Approximate values from a learned model for real and hypothetical materials:

We ran ML-r2SCAN+U on Mn3Fe10B6Mo3O32 (P-1, no. 2) and found that its mean electron effective mass is 12.7 electron masses.
When SnMo2O8 (P-3m1) is calculated with ML-r²SCAN, the mean electron effective mass is 1.95 electron masses.
When CsTlNpF6 (P312, no. 149) is calculated with ML-r²SCAN, the mean electron effective mass is 36 electron masses.
When RbBeCl3 (C2/m) is calculated with ML-r2SCAN+rVV10, the mean electron effective mass is 0.43 electron masses.